Estimated by a model fitted to DFT

[ML-r2SCAN+rVV10] Ta(110) (Im-3m)/KO(110) (Cmce) interface (remark: this method failed a lab check: work of separation): work of separation = 3.68 J/m²
[ML-r2SCAN+rVV10] Au(110) (Fm-3m)/TaSi2(10-10) (P6422) interface: work of separation = 3.12 J/m²
[ML-r2SCAN+rVV10] PdTe(10-10) (P63/mmc)/SrSn(010) (Cmcm) interface: work of separation = 1.07 J/m²
[ML-r2SCAN+rVV10] TmIn3(110) (Pm-3m)/IrO2(110) (P42/mnm) interface: work of separation = 3.62 J/m²
[ML-r2SCAN+rVV10] ScPd3(100) (Pm-3m)/Ni3N(0001) (P6322) interface: work of separation = 3.98 J/m²
[ML-r2SCAN+rVV10] YAg(111) (Pm-3m)/MgAu(111) (Pm-3m) interface: work of separation = 2.64 J/m²
[ML-r2SCAN+rVV10] LaCuOSe(102) (P4/nmm)/SrHfO3(001) (Pnma) interface: work of separation = 1.1 J/m²
[ML-r2SCAN+rVV10] CaGeN2(001) (I-42d)/Sr3Ti2O7(001) (I4/mmm) interface: work of separation = 1.78 J/m²